ML estimates for materials that may not exist (not calculations).

Ag2In2Se3S (C2, #5) by ML-HSE => electronic permittivity 6.80
Zr2FePtSn2 (I-42d, #122) by ML-HSE => electronic permittivity 17.6
Ca2Ag3VO6 (C2/m, #12) by ML-HSE => electronic permittivity 5.39
Ba5Ho8Mn4O21 (I4/m, #87) by ML-HSE => electronic permittivity 4.06
Ba3La2O6 (I4/mmm, #139) by ML-HSE => electronic permittivity 3.66
Pb4Fe3O8Br (P4/mmm) by ML-HSE => electronic permittivity 6.16
RbGa2I3 (P21/m, #11) by ML-HSE06, on the structure from r2SCAN+rVV10 => electronic permittivity in HSE06 5.27
Na3LiU2Cu4S8 (Immm, #71) by ML-r²SCAN => electronic permittivity by r2SCAN 7.05
Mg4Te3S (Pmm2, #25) by ML-r2SCAN+rVV10 and HSE06 => electronic permittivity 4.82
MnBaO3 (C2/c, #15) by ML-HSE => electronic permittivity 4.68
calcium selenite (CaSeO3) (P21/m, #11) by ML-HSE => electronic permittivity 3.22
RaAg2GeS4 (I-42m, #121) by ML-HSE => electronic permittivity 5.50